rhombohedral La-Mn-Co compound La3MnCo8 (#160) was studied in ML-DFT (r2SCAN), where its estimated band gap equals 0.00 eV. Within ML-DFT (r2SCAN), a neutral O vacancy in RbLuO2 (R-3m) (O-rich) is found to have a formation energy of 7.09 eV. tetragonal cerium platinum sulfide CePt2S4 (#88) was studied in ML-r2SCAN+U, where its formation energy equals -1.18 eV/atom. Within ML-DFT (r2SCAN), the YSn3/AlGaAs2(001) contact is found to have an interface energy of 0.02 J/m².